amorphous SiGeAlOx (Si:Ge:Al = 54:30:16) by ML-r²SCAN+rVV10 (remark: a learned potential made the glass) => ΔE_form -2.6 eV per atom